Rough figures, taken from calculations and perturbed at random.

Evaluating the conduction band step from 3C-SiC to SiO2 for the amorphous SiO2/3C-SiC insulator-semiconductor interface (remark: a learned potential made the glass; this method failed its lab check) with approximate r²SCAN with hybrid band edges gives about 3.50 eV.
According to approximate PBE0, the ε(5+/3+) − Ev for La substituting for Zr neighboring C substituting for O in monoclinic zirconium(IV) oxide (No. 14) (remark: the host may rearrange around C_O–La_Zr(+5); C_O–La_Zr(+5) may not be converged) equals 3.07 eV.
Q: What is the approximate HSE06+SOC electron Schottky barrier shift ΔφBn for substitutional Ga on Ge site 3 of plane 5, with 3 Ge and 1 Si nearest neighbors, in sample 9 of an amorphous Ti0.50(Si,Ge)0.50 contact to Si0.5Ge0.5? A: 1.16 eV.
In approximate HSE06, the metastable Ec − ε(0/−) associated with In on Sn's site next to N on O's site in rutile SnO2 (P42/mnm) is 1.8 eV.
Our approximate r2SCAN estimate of the lowest energy found relative to the nearest-neighbour configuration for defects 3.64 Å apart in charge state +2 for Ti substituting for Al neighboring O substituting for N in aluminium nitride (AlN) is about -0.44 eV.
Result for Ga for Ge in the film (site 6, with 3 Ti, 1 Ge and 2 Si as neighbours) at a contact of amorphous Ti0.33(Si,Ge)0.67 on Si0.5Ge0.5, sample 3, approximate HSE06+SOC level, E_seg relative to the bulk: about -0.8 eV.
Estimated ε(2−/4−) − Ev for Sr substituting for Hf neighboring Sn substituting for Hf in m-hafnium(IV) oxide (remark: some electrons of Sn_Hf–Sr_Hf(-4) may be the host's own) (approximate HSE06): about 5.56 eV.
For the valence band step from ZnS0.375Se0.625 to In0.5625Ga0.4375P0.9375Sb0.0625 of the In0.5625Ga0.4375P0.9375Sb0.0625–ZnS0.375Se0.625 heterointerface on a (110) GaAs substrate, approximate HSE06+SOC yields 0.9 eV.
For As on Si's site next to Hf on Si's site in alpha-quartz SiO2 (P3221) (remark: As_Si–Hf_Si(-1) has rearranged away from the named sites; the host may rearrange around As_Si–Hf_Si(-1)), the metastable Ec − ε(0/−) at the approximate HSE06 level of theory is about 4.14 eV.
Next is Sc replacing Al or Ga at the interface of Al0.25Ga0.75N grown on GaN(0001) (2.85 × 10¹⁴ atoms per square centimeter), where approximate r2SCAN puts the bulk-to-interface segregation energy ΔE_seg (GaN bulk reference) at -0.04 eV.
In the case of a Hf-site vacancy neighboring F substituting for O in hafnon (hafnium(IV) silicate), the Ec − ε(−/3−) from approximate HSE06 is about 5.3 eV.
